Neural-network predictions for materials that may not exist

ML-r2SCAN+rVV10 run on Al27Ni12Si61 glass (remark: a learned potential made the glass) finished: density ρ = 3.8 g/cc